compound & method & remark & result \\
\hline
Si1−xGex (x = 0.875)/Al0.375Ga0.625As0.75Sb0.25 interface, strained to Si (110) & ML-HSE06 with spin–orbit coupling & this method failed a lab check & conduction-band edge of Al0.375Ga0.625As0.75Sb0.25 above that of Si0.125Ge0.875 0.01 eV \\
In0.125Al0.6875Ga0.1875N/In0.1875Al0.375Ga0.4375N interface, strained to GaN (0001) & ML-HSE06 with spin–orbit coupling & this method failed a lab check & conduction-band edge of In0.1875Al0.375Ga0.4375N above that of In0.125Al0.6875Ga0.1875N -0.51 eV \\
In0.0625Al0.125Ga0.8125As/InxAl1−xP (x = 0.25) interface, strained to GaAs0.25Sb0.75 (001) & ML-HSE06 with spin–orbit coupling & this method failed a lab check & conduction-band edge of In0.25Al0.75P above that of In0.0625Al0.125Ga0.8125As 0.28 eV \\
In0.4375Ga0.5625As0.3125P0.6875/AlAs1−xPx (x = 0.1875) interface, strained to GaAs (110) & ML-HSE06 with spin–orbit coupling & this method failed a lab check & conduction-band edge of AlAs0.8125P0.1875 above that of In0.4375Ga0.5625As0.3125P0.6875 0.00 eV \\
GaAs1−xSbx (x = 0.5)/GaAs1−xPx (x = 0.875) interface, strained to GaAs (001) & ML-HSE06 with spin–orbit coupling & this method failed a lab check & conduction-band edge of GaAs0.125P0.875 above that of GaAs0.5Sb0.5 -0.09 eV \\
Si1−xGex (x = 0.53125)/Si0.46875Ge0.46875Sn0.0625 interface, strained to Si0.25Ge0.75 (001) & ML-HSE06 with spin–orbit coupling & this method failed a lab check & conduction-band edge of Si0.46875Ge0.46875Sn0.0625 above that of Si0.46875Ge0.53125 0.09 eV \\
InxGa1−xAs (x = 0.5625)/AlP1−xSbx (x = 0.625) interface, strained to InAs (001) & ML-HSE06 with spin–orbit coupling & this method failed a lab check & conduction-band edge of AlP0.375Sb0.625 above that of In0.5625Ga0.4375As 0.84 eV \\
ZnxCd1−xSe (x = 0.375)/CdS interface, strained to InP (001) & ML-HSE06 with spin–orbit coupling & this method failed a lab check & conduction-band edge of CdS above that of Zn0.375Cd0.625Se -0.11 eV \\
In0.1875Al0.8125As0.75P0.25/Ge interface, strained to Ge (001) & ML-HSE06 with spin–orbit coupling & this method failed a lab check & conduction-band edge of Ge above that of In0.1875Al0.8125As0.75P0.25 -0.05 eV \\
Hg0.375Zn0.625S0.625Se0.375/Ge on GaAs(110) & ML-HSE06 with spin–orbit coupling & this method failed a lab check & conduction-band edge of Ge above that of Hg0.375Zn0.625S0.625Se0.375 0.47 eV \\
InxGa1−xAs (x = 0.5625)/MgS1−xTex (x = 0.4375) interface, strained to GaSb (001) & ML-HSE06 with spin–orbit coupling & this method failed a lab check & conduction-band edge of MgS0.5625Te0.4375 above that of In0.5625Ga0.4375As 1.53 eV \\
In0.125Ga0.875As0.8125P0.1875/Ge on Ge(110) & ML-HSE06 with spin–orbit coupling & this method failed a lab check & conduction-band edge of Ge above that of In0.125Ga0.875As0.8125P0.1875 0.00 eV \\
InxGa1−xP (x = 0.5)/ZnxMg1−xSe (x = 0.5625) interface, strained to Zn0.75Cd0.25Se (001) & ML-HSE06 with spin–orbit coupling & this method failed a lab check & conduction-band edge of Zn0.5625Mg0.4375Se above that of In0.5Ga0.5P 0.18 eV \\
Ge/AlP1−xSbx (x = 0.5) interface, strained to Si0.5Ge0.5 (001) & ML-HSE06 with spin–orbit coupling & this method failed a lab check & conduction-band edge of AlP0.5Sb0.5 above that of Ge -0.32 eV \\
Cd0.25Mg0.75S0.0625Te0.9375/HgxMg1−xS (x = 0.5625) interface, strained to ZnTe (001) & ML-HSE06 with spin–orbit coupling & this method failed a lab check & conduction-band edge of Hg0.5625Mg0.4375S above that of Cd0.25Mg0.75S0.0625Te0.9375 -1.44 eV \\
MgS/ZnS0.6875Se0.0625Te0.25 interface, strained to GaAs0.5625P0.4375 (001) & ML-HSE06 with spin–orbit coupling & this method failed a lab check & conduction-band edge of ZnS0.6875Se0.0625Te0.25 above that of MgS -0.41 eV \\
AlxGa1−xAs (x = 0.4375)/InxAl1−xAs (x = 0.25) interface, strained to In0.75Al0.25As (001) & ML-HSE06 with spin–orbit coupling & this method failed a lab check & conduction-band edge of In0.25Al0.75As above that of Al0.4375Ga0.5625As 0.23 eV \\
AlxGa1−xAs (x = 0.3125)/HgxZn1−xSe (x = 0.25) interface, strained to Hg0.375Zn0.625Se (001) & ML-HSE06 with spin–orbit coupling & this method failed a lab check & conduction-band edge of Hg0.25Zn0.75Se above that of Al0.3125Ga0.6875As -0.50 eV \\
Si1−xGex (x = 0.6875)/Si0.40625Ge0.53125Sn0.0625 interface, strained to Si0.6875Ge0.3125 (001) & ML-HSE06 with spin–orbit coupling & this method failed a lab check & conduction-band edge of Si0.40625Ge0.53125Sn0.0625 above that of Si0.3125Ge0.6875 -0.07 eV \\
Si1−xSnx (x = 0.03125)/Si1−xGex (x = 0.6875) interface, strained to Si0.625Ge0.375 (001) & ML-HSE06 with spin–orbit coupling & this method failed a lab check & conduction-band edge of Si0.3125Ge0.6875 above that of Si0.96875Sn0.03125 0.42 eV \\
GaAs1−xPx (x = 0.1875)/AlxGa1−xAs (x = 0.875) interface, strained to GaAs0.9375P0.0625 (001) & ML-HSE06 with spin–orbit coupling & this method failed a lab check & conduction-band edge of Al0.875Ga0.125As above that of GaAs0.8125P0.1875 0.01 eV \\
In0.375Al0.625As0.8125P0.1875/AlAs1−xSbx (x = 0.4375) interface, strained to AlSb (001) & ML-HSE06 with spin–orbit coupling & this method failed a lab check & conduction-band edge of AlAs0.5625Sb0.4375 above that of In0.375Al0.625As0.8125P0.1875 0.21 eV \\
ZnxCd1−xSe (x = 0.375)/CdxMg1−xS (x = 0.1875) interface, strained to GaAs (001) & ML-HSE06 with spin–orbit coupling & this method failed a lab check & conduction-band edge of Cd0.1875Mg0.8125S above that of Zn0.375Cd0.625Se 0.87 eV \\
Zn0.5Cd0.25Mg0.25S0.6875Se0.3125/HgxZn1−xS (x = 0.5625) interface, strained to AlAs0.4375Sb0.5625 (001) & ML-HSE06 with spin–orbit coupling & this method failed a lab check & conduction-band edge of Hg0.5625Zn0.4375S above that of Zn0.5Cd0.25Mg0.25S0.6875Se0.3125 -1.02 eV \\
In0.5Al0.3125Ga0.1875As/Cd0.625Mg0.375S0.6875Se0.25Te0.0625 interface, strained to AlP0.25Sb0.75 (001) & ML-HSE06 with spin–orbit coupling & this method failed a lab check & conduction-band edge of Cd0.625Mg0.375S0.6875Se0.25Te0.0625 above that of In0.5Al0.3125Ga0.1875As 0.14 eV \\
CdxMg1−xSe (x = 0.875)/ZnTe interface, strained to ZnTe (001) & ML-HSE06 with spin–orbit coupling & this method failed a lab check & conduction-band edge of ZnTe above that of Cd0.875Mg0.125Se 1.26 eV \\
Al0.875Ga0.125As/InP on AlSb(001) & ML-HSE06 with spin–orbit coupling & this method failed a lab check & conduction-band edge of InP above that of Al0.875Ga0.125As -0.31 eV \\
In0.5625Al0.0625Ga0.375As/InxGa1−xP (x = 0.3125) interface, strained to InP (001) & ML-HSE06 with spin–orbit coupling & this method failed a lab check & conduction-band edge of In0.3125Ga0.6875P above that of In0.5625Al0.0625Ga0.375As 0.49 eV \\
GaAs1−xSbx (x = 0.1875)/Cd0.25Mg0.75S0.6875Te0.3125 interface, strained to GaP (001) & ML-HSE06 with spin–orbit coupling & this method failed a lab check & conduction-band edge of Cd0.25Mg0.75S0.6875Te0.3125 above that of GaAs0.8125Sb0.1875 -0.19 eV \\
InxAl1−xAs (x = 0.875)/InAs1−xPx (x = 0.9375) interface, strained to GaSb (001) & ML-HSE06 with spin–orbit coupling & this method failed a lab check & conduction-band edge of InAs0.0625P0.9375 above that of In0.875Al0.125As 0.28 eV \\
Zn0.8125Cd0.1875S0.625Se0.375/Ge interface, strained to Ge (110) & ML-HSE06 with spin–orbit coupling & this method failed a lab check & conduction-band edge of Ge above that of Zn0.8125Cd0.1875S0.625Se0.375 0.09 eV \\
AlSb/AlAs1−xSbx (x = 0.8125) interface, strained to In0.25Al0.75As (001) & ML-HSE06 with spin–orbit coupling & this method failed a lab check & conduction-band edge of AlAs0.1875Sb0.8125 above that of AlSb 0.02 eV \\